Estimates, from a fitted model

# ML-estimated atomic volume [Å³]; ML-estimated formation enthalpy per atom [eV/atom]
GaThTe is 26.9, -1.07
Cu4Pu7 is 21.7, -0.16
NpAl8Sc is 18.13, -0.34
PuSe2 is 23.3, -1.62
Np3Zr10CdAs6 is 21.0, -0.98
RbNpSeO5 is 17.90, -2.24
Na3UO4 is 13.34, -2.67
Cu3U is 15.60, -0.02
RaH2 is 20.4, -0.56
Th2ScSe5 is 24.2, -1.98
NpSeC is 20.1, -0.98
orthorhombic UAg2S6Pt3 (Fmmm) is 19.84, -0.65
U3CaK4S12 is 26.6, -1.63
Pna21 RbNp3Br4O7 is 22.3, -2.61
U4Cr11S22 is 18.12, -1.21
Th5In3 is 30.5, -0.38